A fitted model's guesses (not first-principles results)

Compound, Symmetry, Case, Method, Result
Ho3TlC (211) surface, #221, -, ML-RPBE, adsorption energy of O by RPBE -2.89 eV
DyTm2Ru2GaS2 (130) surface, #63, -, ML-RPBE, adsorption energy of N by RPBE -0.79 eV
NdCuPt5W4 (11-20) surface, #175, -, ML-RPBE, adsorption energy of H by RPBE -0.64 eV
MnFe2B (110) surface, #86, -, an ML model of the study of adsorption in HSE06+D4 (starting from r2SCAN's structures), adsorption energy of CO by HSE06+D4 -2.08 eV
Mg5Ti2CuO11, P-6, (11-20) surface, an ML model of the study of adsorption in HSE06+D4 (starting from r2SCAN's structures), adsorption energy of H by HSE06+D4 -2.82 eV
Sr2Pd2Pb (100) surface, #127, -, ML-RPBE, adsorption energy of C by RPBE 3.56 eV
MgHf3N4 (021) surface, #65, -, ML-DFT-r2SCAN, adsorption energy of OH by r2SCAN -1.93 eV
BeInGaSe4 (121) surface, #82, -, an ML model of the study of adsorption in HSE06 (starting from r2SCAN's structures), adsorption energy of NH3 by HSE06 -1.33 eV
Pb2Cs25ThAsSe27, P2/m, (110) surface, ML-RPBE, adsorption energy of H by RPBE -0.44 eV
Cd4Al6O13 (010) surface, #45, -, ML-RPBE, adsorption energy of O by RPBE 2.71 eV
K4TeS5 (001) surface, #87, -, an ML model of the study of adsorption in HSE06+D4 (starting from r2SCAN+rVV10's structures), adsorption energy of S by HSE06+D4 0.09 eV
KBa2BeSn2As5, C2/c, (311) surface, an ML model of the study of adsorption in HSE06 (starting from r2SCAN's structures), adsorption energy of CO by HSE06 -0.45 eV
FeZn3 (111) surface, #221, -, ML-DFT-r2SCAN, adsorption energy of O by r2SCAN -0.12 eV
Mn2ZnAl (111) surface, #123, -, ML-RPBE, adsorption energy of H by RPBE -0.44 eV
Hf3Zr3Al2Au, Cmcm, (010) surface, ML-RPBE, adsorption energy of O by RPBE -2.69 eV
TaPd7, I4/mmm, (001) surface, ML-DFT-r2SCAN, adsorption energy of CO by r2SCAN -1.75 eV